Approximate values from a learned model for known or invented materials:

ML-r²SCAN+U run on monoclinic BiNbO₂ in P2/c, no. 13 finished: plasma frequency along the direction where it is lowest = 1.29 eV
ML-r²SCAN run on tetragonal Pd₂Rh in I4/mmm, no. 139 finished: plasma frequency along the direction where it is lowest = 6.17 eV
ML-r²SCAN run on monoclinic La₃Au₈Ni in P2/c, no. 13 finished: plasma frequency along the direction where it is lowest = 2.74 eV
ML-r²SCAN run on trigonal TiRuSi in P3̄m1, no. 164 finished: plasma frequency along the direction where it is lowest = 1.77 eV
ML-r²SCAN run on TaZn2 in Cmmm finished: plasma frequency along the direction where it is lowest = 3.88 eV
ML-r²SCAN run on tetragonal Mg₃PdPt₂ in P4/mmm, no. 123 finished: plasma frequency along the direction where it is lowest = 6.18 eV
ML-r²SCAN run on tetragonal Co₄RhGa₈ in P4/mmm, no. 123 finished: plasma frequency along the direction where it is lowest = 2.80 eV
ML-r²SCAN run on Y2Zn2S in R-3m finished: plasma frequency along the direction where it is lowest = 3.46 eV
ML-r²SCAN+rVV10 run on Sc6Ge2SbO3 in C2/m finished: plasma frequency along the direction where it is lowest = 1.69 eV
ML-r²SCAN run on orthorhombic Ti₃VRu₂ in Cmmm, no. 65 finished: plasma frequency along the direction where it is lowest = 2.91 eV
ML-r²SCAN run on tetragonal Ir₂LaAl in I4̄m2, no. 119 finished: plasma frequency along the direction where it is lowest = 2.53 eV
ML-r²SCAN run on ZnAl5 in P4/mmm finished: plasma frequency along the direction where it is lowest = 9.19 eV
ML-r²SCAN run on hexagonal Ta₂Ni₃Cu in P6₃/mmc, no. 194 finished: plasma frequency along the direction where it is lowest = 2.71 eV
ML-r²SCAN run on tetragonal CaPdGa₆ in P4/mmm, no. 123 finished: plasma frequency along the direction where it is lowest = 4.56 eV
ML-r²SCAN run on tetragonal Ca₃YSi₈Ge₃ in P4/nmm, no. 129 finished: plasma frequency along the direction where it is lowest = 1.73 eV
ML-r²SCAN run on tetragonal Rh₂SnIn in I4/mmm, no. 139 finished: plasma frequency along the direction where it is lowest = 4.61 eV
ML-r²SCAN run on rhombohedral ScYAl₆ in R3m, no. 160 finished: plasma frequency along the direction where it is lowest = 4.23 eV
ML-r²SCAN run on tetragonal ScCr₂Fe₄Pt in I4/m, no. 87 finished: plasma frequency along the direction where it is lowest = 2.66 eV
ML-r²SCAN run on monoclinic SrRuGa₁₁ in C2/m, no. 12 finished: plasma frequency along the direction where it is lowest = 3.72 eV
ML-r²SCAN run on monoclinic Ca₃Ni₄Al₂ in C2/m, no. 12 finished: plasma frequency along the direction where it is lowest = 2.43 eV
ML-r²SCAN run on Sc2Rh5MgB2 in P2/c finished: plasma frequency along the direction where it is lowest = 2.82 eV
ML-r²SCAN run on hexagonal Zr₆GaP₂ in P6̄2m, no. 189 finished: plasma frequency along the direction where it is lowest = 1.68 eV
ML-r²SCAN run on tetragonal Mg₄Fe₃Cu in P4/mmm, no. 123 finished: plasma frequency along the direction where it is lowest = 3.60 eV
ML-r²SCAN+rVV10 run on CdMoTe2 in Cm finished: plasma frequency along the direction where it is lowest = 0.57 eV
ML-r²SCAN+rVV10 run on trigonal germanium monotelluride in P3̄m1, no. 164 finished: plasma frequency along the direction where it is lowest = 0.54 eV
ML-r²SCAN run on tetragonal HfZr₂InN in P4/mmm, no. 123 finished: plasma frequency along the direction where it is lowest = 2.26 eV
ML-r²SCAN run on orthorhombic Zr₃Ni₄Al in Pmmm, no. 47 finished: plasma frequency along the direction where it is lowest = 2.88 eV
ML-r²SCAN run on hexagonal Ru₂P₃ in P6₃/mmc, no. 194 finished: plasma frequency along the direction where it is lowest = 2.99 eV
ML-r²SCAN run on Sr5Te2Bi in I4/mcm finished: plasma frequency along the direction where it is lowest = 0.45 eV
ML-r²SCAN run on tetragonal YbCu₄Al₈ in I4/mmm, no. 139 finished: plasma frequency along the direction where it is lowest = 4.09 eV
ML-r²SCAN run on tetragonal Sr₂ZrP₃Pt₃ in I4/mmm, no. 139 finished: plasma frequency along the direction where it is lowest = 1.65 eV
ML-r²SCAN run on monoclinic Mg₃Zr₁₅NiRh in P2, no. 3 finished: plasma frequency along the direction where it is lowest = 1.60 eV